Machine-learning estimates, not calculations

{"formula": "Ti5Si3(10-10) with a Pd7Se4(010) overlayer", "xc": "ML-r2SCAN+rVV10", "ideal work of separation [J/m^2]": 4.16}
{"formula": "KMgH3(110) with a BeS(110) overlayer", "xc": "ML-r2SCAN+rVV10", "ideal work of separation [J/m^2]": 1.07}
{"formula": "P4/mcc NbTe4(110) on Pnma Ca3SiO(100)", "xc": "ML-r2SCAN+rVV10", "remark": "this method failed a lab check: work of separation", "ideal work of separation [J/m^2]": 1.49}
{"formula": "RhF3(01-12) with a CaMg2Bi2(0001) overlayer", "xc": "ML-r2SCAN+rVV10", "ideal work of separation [J/m^2]": 2.25}
{"formula": "Ti2N(110)/Zr(0001) interface", "xc": "ML-r2SCAN+rVV10", "remark": "this method has passed no lab check, and failed one on pairs that react", "ideal work of separation [J/m^2]": 3.52}
{"formula": "Lu2Sn2O7(110) with a RbTmO2(10-14) overlayer", "xc": "ML-r2SCAN+rVV10", "ideal work of separation [J/m^2]": 1.2}
{"formula": "CaCO3(10−14)/Ni(001) interface", "xc": "ML-r2SCAN+rVV10", "remark": "this method failed a lab check: a work of adhesion's change between two substrates", "ideal work of separation [J/m^2]": 0.93}
{"formula": "Ba3W2O9(01-12) with a CuSe2(010) overlayer", "xc": "ML-r2SCAN+rVV10", "remark": "this method failed a lab check: work of separation", "ideal work of separation [J/m^2]": 0.3}
{"formula": "Pm-3m RuAl(110) on Pm-3m YbPd(110)", "xc": "ML-r2SCAN+rVV10", "ideal work of separation [J/m^2]": 2.92}
{"formula": "CaO(100) with a CuAlTe2(110) overlayer", "xc": "ML-r2SCAN+rVV10", "ideal work of separation [J/m^2]": 0.57}
{"formula": "K(111) with a Sb2Te(0001) overlayer", "xc": "ML-r2SCAN+rVV10", "ideal work of separation [J/m^2]": 0.91}
{"formula": "KBiS2(11-20) with a KErS2(0001) overlayer", "xc": "ML-r2SCAN+rVV10", "ideal work of separation [J/m^2]": 0.4}
{"formula": "cubic CuI(100) with an Ag2F(10-10) overlayer", "xc": "ML-r2SCAN+rVV10", "remark": "this method failed a lab check: work of separation", "ideal work of separation [J/m^2]": 0.72}
{"formula": "FeAs2(001) with an AlN(0001)B overlayer", "xc": "ML-r2SCAN+rVV10", "ideal work of separation [J/m^2]": 2.57}
{"formula": "Ba3P2O8(0001) with a Ge4As2Te7(0001) overlayer", "xc": "ML-r2SCAN+rVV10", "ideal work of separation [J/m^2]": 0.27}
{"formula": "BaTe3(101) with a LuRh2(111) overlayer", "xc": "ML-r2SCAN+rVV10", "remark": "this method failed a lab check: work of separation", "ideal work of separation [J/m^2]": 2.38}
{"formula": "RbCl(100) with a CaCl2(100) overlayer", "xc": "ML-r2SCAN+rVV10", "ideal work of separation [J/m^2]": 0.16}
{"formula": "ScAl3N4(010) [wurtzite (11-20)] with an In(101) overlayer", "xc": "ML-r2SCAN+rVV10", "remark": "this method failed a lab check: work of separation", "ideal work of separation [J/m^2]": 0.94}
{"formula": "Fm-3m PbSe(100) on P-3m1 CaMg2N2(0001)", "xc": "ML-r2SCAN+rVV10", "ideal work of separation [J/m^2]": 0.7}
{"formula": "ZnO(10-10) with a LaMg2(111) overlayer", "xc": "ML-r2SCAN+rVV10", "remark": "this method failed a lab check: work of separation", "ideal work of separation [J/m^2]": 2.37}
{"formula": "Pd13Te3(100) with a HfN(100) overlayer", "xc": "ML-r2SCAN+rVV10", "ideal work of separation [J/m^2]": 3.21}
{"formula": "LuRh2(110) with a LaMg3(100) overlayer", "xc": "ML-r2SCAN+rVV10", "ideal work of separation [J/m^2]": 3.32}
{"formula": "MoB2(10−14)/Pb(111) interface", "xc": "ML-r2SCAN+rVV10", "remark": "this method has passed no lab check, and failed one on pairs that react", "ideal work of separation [J/m^2]": 1.74}
{"formula": "RbCaF3(100) with a BaAu2P4(001) overlayer", "xc": "ML-r2SCAN+rVV10", "ideal work of separation [J/m^2]": 0.48}
{"formula": "Pm-3m ZrRu(100) on Fm-3m Au(111)", "xc": "ML-r2SCAN+rVV10", "ideal work of separation [J/m^2]": 3.71}
{"formula": "TiRu(110) with a WSi2(101) overlayer", "xc": "ML-r2SCAN+rVV10", "ideal work of separation [J/m^2]": 4.76}
{"formula": "Ba4As2O(101) with a LaRh(001) overlayer", "xc": "ML-r2SCAN+rVV10", "remark": "this method failed a lab check: work of separation", "ideal work of separation [J/m^2]": 1.05}
{"formula": "NaF(110)/CuAu(101) interface", "xc": "ML-r2SCAN+rVV10", "remark": "this method failed a lab check: a work of adhesion's change between two substrates", "ideal work of separation [J/m^2]": 0.6}
{"formula": "R-3 La4Ti3O12(10-14) on Pna21 CdP2(100)", "xc": "ML-r2SCAN+rVV10", "ideal work of separation [J/m^2]": 1.02}
{"formula": "Ti(0001) on KBr(110) (rock salt structure)", "xc": "ML-r2SCAN+rVV10", "remark": "this method failed a lab check: a work of adhesion's change between two substrates", "ideal work of separation [J/m^2]": 0.68}
{"formula": "Pm-3m ScRh3(110) on Fm-3m Be2C(111)", "xc": "ML-r2SCAN+rVV10", "remark": "this method failed a lab check: work of separation", "ideal work of separation [J/m^2]": 2.8}
{"formula": "Bi2O2S(021) with a Co2MnAl(111) overlayer", "xc": "ML-r2SCAN+rVV10", "remark": "this method failed a lab check: work of separation", "ideal work of separation [J/m^2]": 2.11}